Crystal & Space group & Functional & Bulk modulus (K) [GPa] \\
\hline
calcium nickel oxide (Ca$_{3}$NiO$_{6}$) & No. 65 & ML-r2SCAN+U & 119 \\